Estimates from a network trained on simulations for known or invented materials (not first-principles results):

1. amorphous Si60Sb16Te24: ML-r²SCAN+D3 (remark: a learned potential made the glass) predicted band gap excluding tail states 1.26 eV
2. a-GeSiTe (atomic ratio Ge:Si:Te = 17:11:72): ML-HSE06 hybrid DFT (remark: a learned potential made the glass) predicted band gap excluding tail states 1.36 eV
3. amorphous As47Sr40Ta13 oxide: ML-r2SCAN meta-GGA (remark: a learned potential made the glass) predicted bandgap energy with band tails included 3.70 eV
4. a-GeAsTeSe (atomic ratio Ge:As:Te:Se = 36:9:39:16): ML-r²SCAN+D3 (remark: a learned potential made the glass) predicted band gap excluding tail states 1.06 eV
5. a-Po5Ge3Se2: ML-r²SCAN+D3 (remark: a learned potential made the glass) predicted band gap excluding tail states 1.08 eV
6. amorphous Ge42Si14Te44: ML-r²SCAN+D3 (remark: a learned potential made the glass) predicted band gap excluding tail states 1.06 eV
7. a-GaTeSe (atomic ratio Ga:Te:Se = 12:11:77): ML-HSE06 hybrid DFT (remark: a learned potential made the glass) predicted band gap excluding tail states 1.70 eV
8. a-Si–Y–Sr–O–N (22.2 at.% Si, 11.9 at.% Y, 7 at.% Sr, 37.6 at.% O and 21.2 at.% N): ML-r2SCAN meta-GGA (remark: a learned potential made the glass) predicted bandgap energy with band tails included 3.37 eV
9. a-Al29.8Mg12.8O57.4: ML-HSE06 hybrid DFT (remark: a learned potential made the glass) predicted bandgap energy with band tails included 4.91 eV
10. a-Si–Sr–O–N (36 at.% Si, 1.9 at.% Sr, 38.5 at.% O and 23.6 at.% N): ML-r2SCAN meta-GGA (remark: a learned potential made the glass) predicted bandgap energy with band tails included 3.47 eV
11. a-Al29.9Si8.4O61.7: ML-HSE06 hybrid DFT (remark: a learned potential made the glass) predicted bandgap energy with band tails included 5.42 eV
12. a-Ti22Si11.3O66.7: ML-r2SCAN meta-GGA (remark: a learned potential made the glass) predicted bandgap energy with band tails included 2.98 eV
13. a-GeSbS (atomic ratio Ge:Sb:S = 41:11:48): ML-r²SCAN+D3 (remark: a learned potential made the glass) predicted band gap excluding tail states 1.52 eV
14. amorphous Si61Sc39 oxide: ML-HSE06 hybrid DFT (remark: a learned potential made the glass) predicted bandgap energy with band tails included 5.60 eV
15. a-Si13.4Ti10.1Sc8.3Sr4.3O63.8: ML-HSE06 hybrid DFT (remark: a learned potential made the glass) predicted bandgap energy with band tails included 4.66 eV
16. a-AsTeS (atomic ratio As:Te:S = 22:24:54): ML-r²SCAN+D3 (remark: a learned potential made the glass) predicted band gap excluding tail states 1.49 eV
17. a-Si20.5La13.3Al2.2O64.1: ML-HSE06 hybrid DFT (remark: a learned potential made the glass) predicted bandgap energy with band tails included 5.78 eV
18. a-Si23.2Al9.7Ta1.7O65.3: ML-HSE06 hybrid DFT (remark: a learned potential made the glass) predicted bandgap energy with band tails included 5.58 eV
19. a-Ge29.6Al4.4O65.9: ML-r2SCAN meta-GGA (remark: a learned potential made the glass) predicted bandgap energy with band tails included 3.70 eV
20. a-Al19.6Si11.3Lu6.8O62.3: ML-HSE06 hybrid DFT (remark: a learned potential made the glass) predicted bandgap energy with band tails included 5.45 eV
21. S-As-Ga glass (33 at.% As and 14 at.% Ga, balance S): ML-HSE06 hybrid DFT (remark: a learned potential made the glass) predicted band gap excluding tail states 2.29 eV
22. amorphous Si82Al14Mg4 oxide: ML-HSE06 hybrid DFT (remark: a learned potential made the glass) predicted bandgap energy with band tails included 6.04 eV
23. a-Si–La–Sc–O–N (18.4 at.% Si, 15.6 at.% La, 6 at.% Sc, 41.4 at.% O and 18.6 at.% N): ML-r2SCAN meta-GGA (remark: a learned potential made the glass) predicted bandgap energy with band tails included 3.17 eV
24. amorphous As28Ga7S6Te52Se7: ML-r²SCAN+D3 (remark: a learned potential made the glass) predicted band gap excluding tail states 1.07 eV